Machine-learning estimates, not calculations

compound	method	remark	separation work [J/m2]
MoP2 (010) [Cmc2_1] on BeSe (110) [F-43m]	estimated r²SCAN+rVV10	this method failed a lab check: work of separation	0.3
TiAlN2 (001) [P4/mmm] [rock salt (100)] on ScPO4 (110) [I4_1/amd]	estimated r²SCAN+rVV10	this method failed a lab check: work of separation	1.3
Ti3Al (0001) [P6_3/mmc] on KZnF3 (110) [Pm-3m]	estimated r²SCAN+rVV10	this method failed a lab check: work of separation	2.1
ZnSb2O6 (100) [P4_2/mnm] on RuSi (100) [P2_13]	estimated r²SCAN+rVV10	-	2.7